Estimated by a model fitted to DFT

With ML-estimated r²SCAN+rVV10, we obtain for the tetragonal GeO$_2$(101)/hexagonal GaN(10$\bar{1}$0) interface a work of separation W$_{sep}$ of 0.93 J/m².
Calculations on the tetragonal MoO$_2$(100)/hexagonal ScB$_2$(11$\bar{2}$0) interface with ML-estimated r²SCAN+rVV10 yield a work of separation W$_{sep}$ of 2.77 J/m².
With ML-estimated r²SCAN+rVV10, we obtain for the c-BN(110)/rhombohedral NiBr$_2$(0001) interface a work of separation W$_{sep}$ of 0.28 J/m².
Calculations on the hexagonal SrAs(10$\bar{1}$0)/cubic InAs(110) interface with ML-estimated r²SCAN+rVV10 yield a work of separation W$_{sep}$ of 0.96 J/m².
With ML-estimated r²SCAN+rVV10, we obtain for the body-centered tetragonal In(101)/orthorhombic SiS$_2$(100) interface (remark: this method failed a lab check: work of separation) a work of separation W$_{sep}$ of 0.19 J/m².
With ML-estimated r²SCAN+rVV10, we obtain for the orthorhombic Ni$_3$B(010)/trigonal CaMg$_2$As$_2$(10$\bar{1}$1) interface (remark: this method failed a lab check: work of separation) a work of separation W$_{sep}$ of 2.27 J/m².
Calculations on the orthorhombic ScAlN$_2$(110) [wurtzite (10-10)]/cubic NaBr(100) interface with ML-estimated r²SCAN+rVV10 yield a work of separation W$_{sep}$ of 0.55 J/m².
With ML-estimated r²SCAN+rVV10, we obtain for Fm-3m LaSe(100) on P63/mmc Ru(0001) a work of separation W$_{sep}$ of 2.32 J/m².
With ML-estimated r²SCAN+rVV10, we obtain for the tetragonal ScPO$_4$(100)/xenotime TbPO$_4$(100) interface a work of separation W$_{sep}$ of 1.82 J/m².
With ML-estimated r²SCAN+rVV10, we obtain for Cmcm LaRh(001) on Immm RbO(001) (remark: this method failed a lab check: work of separation) a work of separation W$_{sep}$ of 0.32 J/m².
With ML-estimated r²SCAN+rVV10, we obtain for the hexagonal NiSb(10$\bar{1}$1)/orthorhombic ScGe(010) interface a work of separation W$_{sep}$ of 2.39 J/m².
Calculations on Pnma LaGaO3(001) on Pa-3 SrN2O6(110) with ML-estimated r²SCAN+rVV10 yield a work of separation W$_{sep}$ of 0.71 J/m².
With ML-estimated r²SCAN+rVV10, we obtain for the trigonal Co$_2$AlSi$_2$(0001)/cubic Si(100) interface (remark: this method failed a lab check: work of separation) a work of separation W$_{sep}$ of 2.24 J/m².
With ML-estimated r²SCAN+rVV10, we obtain for the interface between Sn(100) and Al$_2$O$_3$(01$\bar{1}$2) (corundum structure) (remark: this method failed a lab check: a work of adhesion's change between two substrates) a work of separation W$_{sep}$ of 0.52 J/m².
Calculations on the fcc Ag(111)/CsCl-type SmRh(111) interface with ML-estimated r²SCAN+rVV10 yield a work of separation W$_{sep}$ of 2.41 J/m².
With ML-estimated r²SCAN+rVV10, we obtain for the fcc Ag(111)/tetragonal Pd$_4$Se(110) interface a work of separation W$_{sep}$ of 2.66 J/m².